Nominal ML-estimated volume per atom of Ba5As3H: 33 Å³